Learned estimates of DFT results for possibly hypothetical materials.

[ML-DFT (r2SCAN)] amorphous Sn63Sb19La18 oxide (remark: a learned potential made the glass): static k value = 15.8
[ML-r2SCAN+rVV10 with HSE06 band edges] Cmcm TiSi2(021)/R-3c LaAlO3(10-14) interface (remark: this method failed a lab check): electron Schottky barrier = 1.14 eV
[ML-DFT (r2SCAN)] La9Co10Ni2Ge27 (1 0 1) surface [Cmmm, No. 65]: specific surface energy = 1.16 J m-2
[ML-DFT (r2SCAN)] Ca3Mg7Cu4 [C2/m]: estimated band gap = 0.00 eV
[ML-r2SCAN+rVV10] P4/mmm TiAl(110) on Fm-3m PbSe(110) (remark: this method failed a lab check): work of separation per unit area = 1.50 J m-2
[ML-DFT (r2SCAN)] Sc6Pt7Al16 [Fm-3m, No. 225]: estimated band gap = 0.00 eV
[ML-r2SCAN+rVV10] Na3Sn2TaSe6 [C2/m]: effective mass of electrons = 1.19 m₀
[ML-r2SCAN+rVV10] BeCa2P2 [P-3m1, No. 164], T/K = 300: κL (isotopically pure) = 7.8 W/mK
[ML-r2SCAN+rVV10] Zr(0001) on a C(111) (diamond type) substrate (remark: this method failed a lab check): interface separation energy = 3.14 J m-2
[ML-DFT-PBEsol] Ru2CrGe [P42/n, No. 86]: shear elastic modulus = 115 GPa
[ML-hybrid DFT (HSE06)] PbC6N2H6S2Cl2 [C2/c]: estimated band gap = 3.39 eV
[ML-r2SCAN and HSE06] Sn3RuS4 [P63mc, No. 186]: ion-clamped dielectric constant = 10.4
[ML-RPBE] Mo11OsSi24 (1 0 5) surface [Immm, No. 71]: sulfur adsorption energy calculated with the RPBE functional = -1.27 eV
[ML-DFT (r2SCAN)] amorphous SiO2/HfO2 with a mixed-oxide dipole layer (75% La, 25% C) (remark: a learned potential made the glass; this method failed a lab check; the HfO2 is largely crystalline): threshold voltage shift ΔVth = -0.615 V
[ML-r2SCAN with HSE06 band edges] Yb3Ge5 on CdTe(001) (remark: this method failed a lab check): electron Schottky barrier = -0.02 eV
[ML-r2SCAN+rVV10] amorphous Zr79W21 oxide (remark: a learned potential made the glass): Young's modulus of elasticity = 108 GPa
[an ML model of a dielectric-dependent hybrid + SOC] KNbO3/BaZr0.5Ti0.5O3 on La0.5Bi0.5ScO3(001) (remark: this method failed a lab check): CBO (BaZr0.5Ti0.5O3 − KNbO3) = 1.08 eV
[ML-HSE06 + SOC] In0.75Ga0.25As0.5625P0.4375–Al0.125Ga0.875As0.4375Sb0.5625 heterointerface, coherently strained to (001)-oriented GaSb (remark: this method failed a lab check): CBO (Al0.125Ga0.875As0.4375Sb0.5625 − In0.75Ga0.25As0.5625P0.4375) = 0.37 eV
[ML-DFT (r2SCAN)] Ta3Sb on Ga2AsP(001): γ_int = 0.79 J m-2
[ML-DFT (r2SCAN)] Ag2Ga2Se3O [C2, No. 5]: lattice contribution to the thermal conductivity at room temperature (directional average, single isotope per element, r2SCAN + BTE) = 0.55 W/mK
[ML-DFT (r2SCAN)] ScCo6Si4 [P-6m2]: heat of formation = -0.51 eV/atom
[ML-DFT (r2SCAN)] K3Pt10Si5 [R32, No. 155]: unscreened plasma frequency = 2.41 eV
[ML-r2SCAN+rVV10] amorphous Ta78Te12Se10 oxide (remark: a learned potential made the glass): Young's modulus of elasticity = 81 GPa
[ML-r2SCAN+rVV10 with HSE06 band edges] V(110) on a berlinite-structured GaPO4(01−12) substrate: electron Schottky barrier = 2.31 eV
[ML-r2SCAN+rVV10] C10H16ClN3O3 [Cm, No. 8]: estimated band gap = 3.68 eV
[ML-DFT (r2SCAN)] Ag7Zn7Fe3CuO3F27 [P2/m]: shear elastic modulus = 23.8 GPa
[ML-r2SCAN+rVV10 with HSE06 band edges] Os(0001) on a molybdite-structured MoO3(100) substrate: electron Schottky barrier = 0.40 eV
[ML-r2SCAN+rVV10, from the Fermi surface] Mg2Ni [Fd-3m, No. 227]: mean plasma energy ħω_p = 3.75 eV
[ML-r2SCAN+rVV10] AgSc5Te8 [F-43m, No. 216]: effective mass of electrons = 0.72 m₀
[ML-DFT (r2SCAN)] Hf3N4 [Fd-3m]: ε(0) = 53.9
[ML-r2SCAN with HSE06 band edges] calcium molybdate (CaMoO4) [I41/a, No. 88], H(i) (remark: further charges may be stable): ε(0/+) − Ev = 3.70 eV
[ML-DFT (r2SCAN)] ScInTe3 [Pnma, No. 62]: ion-clamped dielectric constant (r²SCAN) = 8.9